# ML estimates for known or invented materials (not first-principles results)

| compound | symmetry | case | theory | remark | result |
|---|---|---|---|---|---|
| BaZn(PtO3)2(10-14) | R-3 | - | ML-r2SCAN | - | estimated Eg,surf 0.5 eV |
| Na12CaMgO8 (sodium calcium magnesium oxide) | P63mc | - | ML-r2SCAN | - | band gap pressure coefficient 59 meV/GPa |
| Cd3SbTeRhSe3 | I4/m | neutral vacancy on the Se sublattice, Se-rich chemical potentials | ML-r2SCAN | - | variation of the total magnetic moment 0.0 μB |
| Gd2NbCu3Pb6S11 | P-42m | - | ML-r2SCAN | - | bulk modulus (K) 50 GPa |
| Ru2Rh4As3 | Amm2 | - | ML-r2SCAN | - | ρλ product along the best axis 15 ×10⁻¹⁶ Ω m² |
| CdZn4Se4S | I-4 | vacancy on the S sublattice, growth conditions giving the lowest defect formation energy | ML-r2SCAN+rVV10 with HSE06 band edges | further charges may be stable | formation energy at the VBM for charge state +2 -0.6 eV |
| TaTi6Nb4In2Ga4 | P-1 | - | ML-r2SCAN | - | D(EF) 0.7 per eV per atom |
| C8H10 | P21/c | - | ML-r2SCAN+rVV10 shifted to the HSE06 gap | - | Abbe number 32 |